amorphous tellurium lead oxide (Te0.85Pb0.15O1.85) was studied in ML-r2SCAN+rVV10 (remark: a learned potential made the glass), where its average bond length equals 2.099 Å. Y3PdSn3Ge2 (space group P-62m) was studied in ML-r2SCAN, where its ε2 at 3 eV excluding the intraband (Drude) term equals 15.7. monoclinic La6Sb3As2P (space group No. 12) was studied in ML-r2SCAN+rVV10, where its second-order elastic constant C44 equals 55.5 GPa. Xe(110) contacted by Ru5Si3(100) was studied in ML-r2SCAN+rVV10 with HSE06 band edges (remark: this method failed a lab check), where its Schottky barrier Φp equals 4.41 eV. Within ML-r2SCAN, tetragonal InPt12Mg3 (space group No. 123) is found to have an ε2 at 0.5 eV excluding the intraband (Drude) term of 65. Within ML-r2SCAN+rVV10, tetragonal Al2GaTi9 (space group No. 123) is found to have a Fermi-level density of states of 0.86 per eV per atom. K5Ge2O5 (space group P-1) was studied in ML-HSE06, where its estimated energy gap including spin-orbit interaction equals 3.62 eV. Within ML-r2SCAN, hexagonal Cu2Cd3Ca (space group No. 191) is found to have a largest principal value of ωp of 7.00 eV.